monoclinic Ca2IrSnO6 (P21/c, no. 14), vacant O site; ML-HSE06 hybrid DFT (remark: further charges may be stable); acceptor ionization energy (0/−) 1.62 eV
Hf4BN3 (Cmcm); ML-r2SCAN meta-GGA; shear modulus 169 GPa